The following values are all machine-learning estimates of the named functional's results, rather than calculations or measurements. Some random noise has been added.

This section concerns La occupying one Ge site in the first coordination shell of a single Zn atom replacing Ge in Ge, whose neutral-state binding energy in ML-estimated HSE06 is 1.3 eV.
The table lists the ML-estimated HSE06 pair binding energy (neutral charge states, negative if unbound) for a substitutional W atom with a substitutional Na atom as its nearest neighbour in Ge (Fd-3m) as 1.77 eV.
In ML-estimated HSE06, the pair binding strength (energy by which the neutral pair lies below its separate neutral constituents) associated with interstitial Zn immediately neighbouring C at a site normally held by Si in SiGe is 0.71 eV.
Note on the dopant-decorated vacancy ZnB2V in Si (Fd-3m) (remark: all defects neutral): cumulative binding energy with ML-estimated HSE06 is 3.1 eV.
The ML-estimated HSE06 result for the sequential binding energy (energy with which the preformed neutral cluster holds one further neutral interstitial) of vanadium at an interstitial site trapped by a cluster of one Mg substituted next to a vacancy in germanium is 2.98 eV.
[ML-estimated HSE06] The total neutral-cluster binding energy for a single Mg3GeV defect in silicon is about 5.7 eV.
Our ML-estimated HSE06 estimate of the defect-defect binding energy for Ni substituting for Ge immediately neighbouring substitutional P on the Ge site in SiGe (remark: all defects neutral) is 1.33 eV.
Property: binding energy (energy released when two neutral defects form a neutral pair); system: a substitutional S atom paired with Mn at an interstitial site at nearest-neighbour distance in silicon; ML-estimated HSE06 value: 0.9 eV.
For an extra Mo atom between lattice sites immediately neighbouring N substituting for Si in silicon (remark: all defects neutral), the pairwise binding energy expected from ML-estimated HSE06 is 1.8 eV.
We report the ML-estimated HSE06 pair binding energy (energy of the isolated neutral defects minus that of the neutral pair) for substitutional Re on the Ge site directly beside Re substituting for Ge in SiGe as 0.3 eV.
Question: For a vacancy with two Ga on neighbouring lattice sites in germanium, what is the total complex binding energy (summed formation energies of the neutral constituents minus that of the neutral cluster) in ML-estimated HSE06? Answer: 1.2 eV.
The value we adopt for the ML-estimated HSE06 binding energy (drop in energy from two distant neutral defects to one neutral pair) of Ge (Fd-3m) containing the Te-on-Ge substitution and C at a site normally held by Ge as nearest neighbours is about 0.72 eV.
ML-estimated HSE06 | one Ca atom in place of a host Ge atom directly beside Cr on the Ge sublattice in SiGe, ordered as zinc blende (the real alloy is random) | pair stabilization energy (energy saved by combining two neutral defects into a neutral complex) | 0.8 eV
Our ML-estimated HSE06 estimate of the sequential binding energy (energy with which the preformed neutral cluster holds one further neutral interstitial) for Ge containing an extra Mn atom between lattice sites attached to the Te4V cluster is 1.1 eV.
